compound  symmetry  functional  remark  result
Y9InSn3S21  R3  ML-r²SCAN  -  effective mass of a hole (m*h) 2.9 m0
LaPd5 deposited on GaAs(001)  -  ML-r²SCAN with HSE06 band edges  this method failed a lab check  n-type barrier height 0.7 eV